According to ML-r²SCAN+rVV10, a CuFr8Mn3Sb8(001) slab (space group Pc) has a surface energy of 0.22 J/m2.

At the ML-DFT-r2SCAN level, an Au3Ge4IrLa2(001) slab (space group P4mm) shows a surface energy of 1.09 J/m2.

According to ML-DFT-r2SCAN, a LaPtSn2(100) slab (space group Cm) has a surface energy of 0.82 J/m2.

At the ML-DFT-r2SCAN level, a FeHfW2(11-1) slab (space group Cc) shows a surface energy of 2.86 J/m2.

According to ML-DFT-r2SCAN, the (0001) surface of Ta2Cr4Ga3Cu6Pt9 (space group P-3m1) has a surface energy of 1.31 J/m2.

According to ML-DFT-r2SCAN, a Hf2N4NbTi(01-15) slab (space group R-3m) has a surface energy of 1.89 J/m2.

According to ML-DFT-r2SCAN, a C8Cu12FeMn4Pd3(112) slab (space group Cmm2) has a surface energy of 1.46 J/m2.

At the ML-DFT-r2SCAN level, a CdO32Te8Zn7(021) slab (space group C2) shows a surface energy of 0.88 J/m2.

At the ML-DFT-r2SCAN level, the (010) surface of Fe3ScO6 (space group Pc) shows a surface energy of 1.30 J/m2.

According to ML-DFT-r2SCAN, a Co2GeMgSbZr(001) slab (space group P-4m2) has a surface energy of 1.27 J/m2.

At the ML-r²SCAN+rVV10 level, the (112) surface of Sn3C2S2 (space group P-4m2) shows a surface energy of 0.84 J/m2.

According to ML-DFT-r2SCAN, an In4Pd3Zn(211) slab (space group Im-3m) has a surface energy of 0.72 J/m2.